# A fitted model's guesses

Calculations on amorphous Si53Ti47 oxide with ML-r2SCAN+rVV10 (remark: a learned potential made the glass) yield a formation energy of -3.09 eV atom⁻¹.

With ML-r²SCAN, we obtain for Al2Ga6GePd15 [C2/m, monoclinic] an incompressibility of 160 GPa.